Estimated by a model fitted to DFT

Q: What does ML-predicted DFT-HSE06 give for the Ga-Ca pair (GaZn–CaZn) in wurtzite zinc(II) oxide in P6_3mc?
A: The pair binding energy (positive if bound) for (Ca_Zn–Ga_Zn)^+1 formed from Ca_Zn^0 + Ga_Zn^+1 is 0.05 eV.

Task: estimate the estimated DFT-HSE06 result for the Si-P pair (SiHf–PO) in hafnium dioxide in Pca2_1.
Answer: pair binding energy (positive if bound) for (P_O–Si_Hf)^-1 formed from P_O^-1 + Si_Hf^0 1.53 eV

Q: What does surrogate DFT-HSE06 give for the Zn-Si pair (ZnGe–SiGe) in diamond-cubic germanium?
A: The pair binding energy (positive if bound) for (Si_Ge–Zn_Ge)^-2 formed from Si_Ge^0 + Zn_Ge^-2 is -0.05 eV.

Task: estimate the ML-DFT-HSE06 result for the Be-As pair (BeZr–AsO) in zircon-type ZrSiO4.
Answer: pair binding energy (positive if bound) for Fermi energy at mid-gap 1.51 eV

Q: What does surrogate DFT-HSE06 give for the vacancy-Nb pair (VS–NbMo) in 2H-molybdenum(IV) sulfide?
A: The pair binding energy (positive if bound) for neutral pair from neutral constituents is 0.06 eV.

Q: What does ML-estimated DFT-HSE06 give for the Be-Be pair (BeGa–BeGa) in zinc blende gallium(III) phosphide?
A: The pair binding energy (positive if bound) for Fermi energy at the valence band edge is -0.4 eV.

Q: What does ML-DFT-HSE06 give for the Mn-Cr pair (Mn_i–Cr_i) in diamond cubic silicon in Fd-3m?
A: The pair binding energy (positive if bound) for neutral pair from neutral constituents is 0.93 eV.

Q: What does ML-DFT-HSE06 give for Br on N's site next to Cl on N's site in wurtzite GaN in P63mc?
A: The pair binding energy (positive if bound) for (Br_N–Cl_N)^+2 formed from Br_N^0 + Cl_N^+2 is 0.12 eV.

Q: What does surrogate DFT-HSE06 give for the Si-Br pair (Si_i–Br_Si) in 4H-silicon carbide?
A: The pair binding energy (positive if bound) for (Br_Si–Si_i)^-1 formed from Br_Si^-1 + Si_i^0 is 3.09 eV.

Q: What does ML-DFT-HSE06 give for C on Ca's site next to Si on Ca's site in CaF2 in Fm-3m?
A: The pair binding energy (positive if bound) for (C_Ca–Si_Ca)^+2 formed from C_Ca^0 + Si_Ca^+2 is 1.55 eV.

Q: What does ML-estimated DFT-HSE06 give for the Fe-As pair (FeTi–AsTi) in tetragonal strontium titanium oxide in I4/mcm?
A: The pair binding energy (positive if bound) for (As_Ti–Fe_Ti)^+2 formed from As_Ti^+1 + Fe_Ti^+1 is -0.02 eV.

Q: What does surrogate DFT-HSE06 give for the Re-Ba pair (ReZr–BaZr) in baddeleyite (zirconium oxide)?
A: The pair binding energy (positive if bound) for Fermi energy at mid-gap is 1.13 eV.

Q: What does surrogate DFT-HSE06 give for the K-F pair (K_i–F_O) in theta-aluminium oxide?
A: The pair binding energy (positive if bound) for (F_O–K_i)^+2 formed from F_O^+1 + K_i^+1 is -0.46 eV.

Q: What does ML-estimated DFT-HSE06 give for the Ti-Ge pair (TiGa–GeIn) in IGZO in P2/m (an ordered alloy)?
A: The pair binding energy (positive if bound) for neutral pair from neutral constituents is -0.25 eV.

Q: What does ML-DFT-HSE06 give for the C-Al pair (CO–AlLa) in A-type lanthanum(III) oxide?
A: The pair binding energy (positive if bound) for Fermi energy at the conduction band edge is 0.17 eV.

Q: What does ML-predicted DFT-HSE06 give for the Re-Mg pair (ReIn–MgIn) in bixbyite indium sesquioxide?
A: The pair binding energy (positive if bound) for Fermi energy at mid-gap is 1.58 eV.

Task: estimate the ML-DFT-HSE06 result for Li on Zn's site next to Mn on Zn's site in zinc-blende ZnSe in F-43m.
Answer: pair binding energy (positive if bound) for neutral pair from neutral constituents 0.8 eV

Task: estimate the ML-predicted DFT-HSE06 result for As on Al's site next to Ti on Al's site in wurtzite AlN in P63mc.
Answer: pair binding energy (positive if bound) for (As_Al–Ti_Al)^+3 formed from As_Al^+2 + Ti_Al^+1 -1.06 eV

Task: estimate the ML-predicted DFT-HSE06 result for the K-K pair (K_i–K_i) in alpha-quartz silicon dioxide in P3_221.
Answer: pair binding energy (positive if bound) for (K_i–K_i)^+2 formed from K_i^+1 + K_i^+1 -0.95 eV

Q: What does ML-DFT-HSE06 give for the Na-Be pair (NaHf–BeHf) in ordered Hf0.5Zr0.5O2 in Pc (an ordered alloy)?
A: The pair binding energy (positive if bound) for (Be_Hf–Na_Hf)^-1 formed from Be_Hf^0 + Na_Hf^-1 is 1.87 eV.

Q: What does ML-predicted DFT-HSE06 give for the Fe-C pair (FeGe–CO) in α-quartz germanium oxide in P3_121?
A: The pair binding energy (positive if bound) for Fermi energy at mid-gap is 1.88 eV.

Q: What does ML-predicted DFT-HSE06 give for a vacancy of Be next to interstitial Ni in wurtzite BeO in P63mc?
A: The pair binding energy (positive if bound) for neutral pair from neutral constituents is 8.27 eV.

Task: estimate the ML-predicted DFT-HSE06 result for the Cl-Si pair (Cl_i–Si_C) in diamond (carbon).
Answer: pair binding energy (positive if bound) for neutral pair from neutral constituents 0.23 eV

Q: What does estimated DFT-HSE06 give for the K-Ag pair (K_i–Ag_In) in zinc blende indium(III) phosphide in F-43m?
A: The pair binding energy (positive if bound) for neutral pair from neutral constituents is 1.66 eV.

Q: What does estimated DFT-HSE06 give for Cl on O's site next to F on O's site in cubic Sc2O3 in Ia-3?
A: The pair binding energy (positive if bound) for (Cl_O–F_O)^-2 formed from Cl_O^-1 + F_O^-1 is 0.46 eV.

Q: What does ML-estimated DFT-HSE06 give for the Sc-Al pair (ScGe–AlGe) in zinc blende Si0.5Ge0.5 (an ordered alloy)?
A: The pair binding energy (positive if bound) for (Al_Ge–Sc_Ge)^-1 formed from Al_Ge^-1 + Sc_Ge^-1 + h⁺ is -0.03 eV.

Task: estimate the estimated DFT-HSE06 result for the Cl-Ta pair (Cl_i–Ta_Ga) in monoclinic gallia.
Answer: pair binding energy (positive if bound) for neutral pair from neutral constituents 1.13 eV

Task: estimate the surrogate DFT-HSE06 result for P on O's site next to a vacancy of O in ceria (CeO2) in Fm-3m.
Answer: pair binding energy (positive if bound) for (P_O–V_O)^+1 formed from P_O^-1 + V_O^+2 1.14 eV

Task: estimate the ML-DFT-HSE06 result for the Sn-Al pair (SnSi–AlSi) in β-silicon nitride in P6_3/m.
Answer: pair binding energy (positive if bound) for (Al_Si–Sn_Si)^-1 formed from Al_Si^-1 + Sn_Si^0 -0.09 eV

Task: estimate the estimated DFT-HSE06 result for the H-W pair (H_i–W_Zn) in zinc blende ZnS.
Answer: pair binding energy (positive if bound) for (W_Zn–H_i)^0 formed from W_Zn^+1 + H_i^-1 1.41 eV

Task: estimate the surrogate DFT-HSE06 result for the Ga-F pair (GaAs–FAs) in zinc blende gallium(III) arsenide in F-43m.
Answer: pair binding energy (positive if bound) for (F_As–Ga_As)^0 formed from F_As^+2 + Ga_As^-2 1.41 eV

Task: estimate the ML-DFT-HSE06 result for the Sb-Re pair (SbGa–ReIn) in CuAu-type In0.5Ga0.5As (an ordered alloy).
Answer: pair binding energy (positive if bound) for (Re_In–Sb_Ga)^+1 formed from Re_In^0 + Sb_Ga^+2 + e⁻ 0.1 eV